* bilayer TaIrTe4: ML-r²SCAN+rVV10 (remark: this method failed a lab check) energy per unit area required to separate the layers 0.353 J/m2